Within ML-r2SCAN with HSE06 band edges, P on S's site in FeAsS (P21/c) (remark: further charges may be stable) is found to have a charge-state transition level (0/-1) referenced to the VBM of 0.54 eV. A carbon-on-nitrogen substitution (C_N) in scandium aluminum nitride (ScAlN2) (No. 26) was studied in ML-DFT-HSE06 (remark: further charges may be stable), where its charge-state transition level (0/-1) referenced to the VBM equals 1.58 eV. A silicon-on-nitrogen substitution (Si_N) in Zr3BN5 (No. 14) was studied in ML-r2SCAN with HSE06 band edges (remark: further charges may be stable), where its charge-state transition level (0/-1) referenced to the VBM equals 1.68 eV. A phosphorus-on-gallium antisite defect (P_Ga) in gallium(III) phosphide (GaP) (No. 216) was studied in ML-DFT-HSE06 (remark: further charges may be stable), where its charge-state transition level (0/-1) referenced to the VBM equals 1.96 eV.